Values estimated by a neural network for real and hypothetical materials.

Q: What does an ML model of a dielectric-dependent hybrid + SOC give for the SrZr0.25Sn0.75O3/LaAl0.5Sc0.5O3 heterojunction, strained to KTa0.5Sb0.5O3 (001) (remark: this method failed a lab check)?
A: The CBM of LaAl0.5Sc0.5O3 relative to SrZr0.25Sn0.75O3 is 1.32 eV.

Task: estimate the ML-r²SCAN+rVV10 with HSE06 band edges result for the KCl(100) [Fm-3m]/HfSe3(001) [P21/m] interface.
Answer: VBM of KCl relative to HfSe3 -1.58 eV

Task: estimate the ML-r2SCAN meta-GGA result for amorphous Si33Na27Sr25Ge15 oxide (remark: a learned potential made the glass).
Answer: low-frequency dielectric constant 8.2

Task: estimate the ML-r2SCAN meta-GGA result for the (111) surface of Li2RhH3 in Immm.
Answer: surface energy γ 0.70 J m-2

Q: What does ML-r2SCAN meta-GGA give for Zn4CoGa in C2/c, #15?
A: The bare plasma frequency ωpl is 3.20 eV.

Q: What does ML-r²SCAN with HSE06 band edges give for a zinc antisite on the indium site (Zn(In)) in AgZn2InSe4 in I-42m, #121 (in the growth that favours it most) (remark: further charges may be stable)?
A: The defect formation enthalpy with the Fermi energy at midgap is 0.25 eV.

Q: What does ML-r²SCAN+rVV10 with HSE06 band edges give for a Ru(10-11) contact to monolayer PtS2 (remark: this method failed a lab check)?
A: The electron barrier height is 1.42 eV.

Q: What does ML-HSE06 hybrid DFT give for the (110) MgNiZrO4 surface in P1, #1 (from the bulk band edges)?
A: The ionization energy is 6.32 eV.

Q: What does ML-r2SCAN meta-GGA give for La2Sc2In2O in I4/mmm, #139?
A: The predicted bandgap is 0.00 eV.

Task: estimate the ML-r²SCAN+rVV10 result for Rh(001) bonded to rock salt-type HfN(110) (remark: this method failed a lab check).
Answer: interfacial cleavage energy 4.65 J m-2

Task: estimate the ML-r2SCAN meta-GGA result for the (11-20) Mn2Ni3CuIn2 surface in R3m, #160.
Answer: surface energy γ 1.40 J m-2

Q: What does ML-r2SCAN meta-GGA give for SrCdZn3Se5 in P213, #198?
A: The electron band mass is 0.169 mₑ.